Estimates from a network trained on simulations for known or invented materials.

Task: estimate the ML-r²SCAN and r²SCAN+rVV10 result for AgBa<sub>2</sub>Bi [Fm-3m].
Answer: electronic permittivity 25.3

Task: estimate the ML-HSE06 result for Li2GeOS2 [Cmc21].
Answer: electronic permittivity 3.74

Q: What does ML-r2SCAN give for As<sub>2</sub>Hg<sub>7</sub>Te<sub>14</sub>Zn<sub>10</sub> [Fmm2]?
A: The electronic permittivity by r2SCAN is 10.7.

Task: estimate the ML-HSE06 result for LuO<sub>6</sub>Sr<sub>2</sub>Ta [I4/m].
Answer: electronic permittivity 3.89

Q: What does ML-r2SCAN give for CaHgO<sub>6</sub>Ti<sub>2</sub> [Cmcm]?
A: The electronic permittivity is 6.16.

Task: estimate the ML-r2SCAN result for BeSiP2 [I-42d].
Answer: electronic permittivity 8.5

Task: estimate the ML-r²SCAN and r²SCAN+rVV10 result for BaMn2S3 [P21/m].
Answer: electronic permittivity 5.81

Task: estimate the ML-r2SCAN result for O<sub>6</sub>Sm<sub>2</sub>Sr<sub>3</sub> [I4/mmm].
Answer: electronic permittivity 3.66

Task: estimate the ML-r2SCAN result for CaMoN<sub>7</sub>SnSr<sub>5</sub> [P1].
Answer: electronic permittivity 6.12

Q: What does ML-HSE06, on the structure from r²SCAN give for copper molybdate [Imma]?
A: The electronic permittivity is 3.98.

Task: estimate the ML-HSEsol result for Tc2GaAlZnSi [P4mm].
Answer: electronic permittivity 17.1

Task: estimate the ML-r2SCAN result for BaLu<sub>2</sub>S<sub>4</sub> [Pnma].
Answer: electronic permittivity 5.58